# A fitted model's guesses for real and hypothetical materials

We ran ML-r2SCAN on Lu2BeO4 [I-42d] and found that its shear modulus is 74 GPa.
We ran ML-r2SCAN on a dilute solid solution of gold in niobium (Nb) [P63/mmc] and found that its heat of solution from its element is -0.60 eV.
We ran ML-r²SCAN+rVV10 with HSE06 band edges on the BaH2(100)/Cu3NbS4(100) heterointerface and found that its valence offset (film less substrate) is 0.15 eV.
When Y2RuSi2 [I-43m] is calculated with ML-r2SCAN, the predicted band gap is 0.00 eV.
We ran ML-r2SCAN on the (001) surface of BaGeSe3 [Pnma] and found that its ionization potential is 5.30 eV.
When non-crystalline As12Ge41Te47 is calculated with ML-r²SCAN+rVV10 (remark: a learned potential made the glass), the Young's modulus is 27.8 GPa.
We ran ML-r²SCAN with HSE06 band edges on Al on Se's site in Al2Se3 [Cc] (remark: further charges may be stable) and found that its transition level above valence band (0/-1) is 2.13 eV.
We ran ML-r²SCAN+rVV10 with HSE06 band edges on Pd(001) on Ca-ended CaTiO3(010) (orthorhombic perovskite structure) and found that its electron barrier is 1.63 eV.
When Li3Mg6In3Te16S6 [Pmmn] (evaluated at temperature T = 300 K) is calculated with ML-r²SCAN+rVV10, the isotopically pure lattice thermal conductivity is 1.35 W/(m K).
When non-crystalline Sn0.69In0.22Hf0.09O1.89 is calculated with ML-r2SCAN (remark: a learned potential made the glass), the static dielectric constant is 15.4.
When P2Te3 [Pm] is calculated with ML-r²SCAN+rVV10, quasi-harmonic to first order, the mean linear thermal expansion at 300 K by r2SCAN is 17.0 10⁻⁶/K.
We ran an ML model of a dielectric-dependent hybrid+SOC on PbTiO3/LaGa0.25Sc0.75O3 on SrTiO3(001) (remark: this method failed a lab check) and found that its electron barrier from the first layer into the second is 2.98 eV.
When ML SnS2 on a TaN(100) electrode is calculated with ML-r²SCAN+rVV10 with HSE06 band edges (remark: this method failed a lab check), the electron barrier is 0.34 eV.
When the (021) facet of Hf2Ti3Si4 [P21/c] is calculated with ML-r2SCAN, the work function is 3.93 eV.
We ran ML-r2SCAN on ZnSe(110) contacted by YPb3 and found that its interface energy is -0.51 J/m².
When MgAg2Ga8 [C2/m] is calculated with ML-r2SCAN, the bulk modulus is 62 GPa.